Q: What does ML-r2SCAN, quasi-harmonic to first order give for InAsO₃ (#160)?
A: The mean linear thermal expansion at 300 K by r2SCAN is 3.8 10⁻⁶/K.

Task: estimate the ML-r2SCAN+D4 result for the (0001) BeBi₄Se₇ surface (#164).
Answer: surface energy 0.10 J/m²

Task: estimate the ML-r2SCAN+U result for Sr₃Mo₂O₆ (#129).
Answer: hole mass 1.82 m_e

Task: estimate the ML-r2SCAN result for the interchange of one Ge atom and one W atom in WGe₂ (#139) (charge: 0).
Answer: energy to exchange two nearby atoms 4.27 eV